# Neural-network predictions for real and hypothetical materials

Compound	Symmetry	Case	Theory	Isotopically pure average lattice thermal conductivity at room temperature (r2SCAN, BTE) [W/m·K]
Ra3Sr3Sn2Te2S6	P-1, triclinic	temperature: 300	ML-r²SCAN+rVV10	0.93